Estimates, from a fitted model

For each compound: ML-estimated resistivity ρ [μΩ cm]; ML-estimated hardness H [GPa]
Sr6Ag5N: 51 1.5
Zn3Bi2: 414 1.0
Li3Gd2AlGe3: 94 4.5